Values estimated by a neural network for possibly hypothetical materials (not first-principles results).

Q: What does ML-r2SCAN+rVV10 with HSE06 band edges give for a zinc sulfide (111)A (F4̄3m)/AlInP₂(100) (P4̄m2) [zincblende (110)] heterostructure?
A: The hole barrier from the film into the substrate is -0.90 eV.

Q: What does ML-r2SCAN+rVV10 give for 1L-MoSi₂N₄ on a lead(110) electrode?
A: The W_ad (unrelaxed) is 0.29 J/m^2.